Estimated by a model fitted to DFT

| Compound | Method | Work of separation per unit area [J/m^2] |
|---|---|---|
| Bi2O2Te (103) on a KErTe2 (0001) substrate | surrogate r²SCAN+rVV10 | 0.32 |